{"formula": "RbHoS2(10-14) (R-3m) on top of BaPdS2(110) (Cmcm)", "xc": "ML-r²SCAN+rVV10 with HSE06 band edges", "remark": "4f levels left out", "valence offset (film less substrate) [eV]": -0.67}
{"formula": "Pnnm OsP2(101) on P63/mmc SrIn2P2(10-12), fit 4", "xc": "ML-r²SCAN+rVV10", "remark": "this method failed a lab check", "work of separation [J/m²]": 1.77}
{"formula": "CuS(0001) (P63/mmc) on top of SiO2(10-10) (P3221)", "xc": "ML-r²SCAN+rVV10", "remark": "this method failed a lab check", "work of separation [J/m²]": 1.47}
{"formula": "GaZnON", "sg": "P21", "xc": "ML-r²SCAN+rVV10", "estimated band gap [eV]": 1.65}
{"formula": "monolayer PtSe2 on ZrTe2", "xc": "ML-r²SCAN+rVV10", "unrelaxed work of separation [J/m²]": 0.26}
{"formula": "TiSc3Ca6N3O24", "sg": "P-4", "xc": "ML-r²SCAN+U", "formation energy [eV/atom]": -2.28}
{"formula": "Ca2Ta2O7", "sg": "Fd-3m", "case": "interstitial As", "xc": "an ML model of the study of a defect (r²SCAN, against HSE06's band edges)", "remark": "further charges may be stable", "defect's formation energy in mid-gap, under the growth that favours it [eV]": 4.48}
{"formula": "F-43m AlSb(111)A on Cm ScAl3N4(010) [wurtzite (11-20)]", "xc": "ML-r²SCAN+rVV10 with HSE06 band edges", "valence offset (film less substrate) [eV]": 2.53}
{"formula": "Ca10Al20Si10Ir2Rh3 (11-20)", "sg": "R3m", "xc": "ML-r²SCAN", "work function [eV]": 3.69}
{"formula": "GaBa3As3", "sg": "Cmce", "xc": "ML-HSE", "estimated band gap [eV]": 1.08}
{"formula": "non-crystalline Ti–Y–O–N (25.7 at.% Ti, 11.5 at.% Y, 50.8 at.% O and 11.9 at.% N)", "xc": "ML-r²SCAN+rVV10", "remark": "a learned potential made the glass", "density [g/cm³]": 4.46}
{"formula": "amorphous Sb73Y17La10 oxide", "xc": "ML-r²SCAN", "remark": "a learned potential made the glass", "formation energy [eV/atom]": -2.22}